AuLu on amorphous HfO2 by ML-r2SCAN meta-GGA (remark: a learned potential made the glass; this method failed a lab check) => EWF 3.4 eV
Be3Al on amorphous ZrO2 by ML-r2SCAN meta-GGA (remark: a learned potential made the glass; this method failed a lab check) => EWF 3.7 eV